A fitted model's guesses for known or invented materials (not calculations).

| Formula | Space group | Theory | Maximum phonon frequency [cm^-1] |
|---|---|---|---|
| Mn9Al2Ga | P4/mmm | ML-r2SCAN | 323 |
| NbNi2Pd | R-3 | ML-r2SCAN | 264 |
| Ba2PtS | C2 | ML-r2SCAN+rVV10 | 226 |
| Rb₃BaCu₇S₆ | C2/m, No. 12 | ML-r2SCAN | 359 |
| Li₄Sb₃NbO₁₂ | R3, No. 146 | ML-r2SCAN | 872 |
| CoF₂ | Pa3̄, No. 205 | ML-r2SCAN+U | 503 |
| MgZnNiTi3O9 | P3 | ML-r2SCAN+U | 786 |
| Ac2MnO4 | P42/ncm | ML-r2SCAN+U | 614 |
| C6H12N2S2 | P21/c | ML-r2SCAN+rVV10 | 3305 |
| Ca₃In₂Te₄ | P3̄m1, No. 164 | ML-r2SCAN+rVV10 | 218 |
| filled skutterudite EuRu₄P₁₂ | - | ML-r2SCAN | 457 |
| Cs2K4Li3P3O12 | Cmc21 | ML-r2SCAN | 1122 |